At the ML-r2SCAN meta-GGA level, largely disordered Au3Lu on Al2O3, with 4.5 O/nm² at the interface (remark: a learned potential made the glass; this method failed a lab check) shows an EWF of 4.95 eV.
According to ML-r2SCAN meta-GGA, Sc6UGe4N2 (Pmn2_1, orthorhombic) has a ΔEf of -1.19 eV/atom.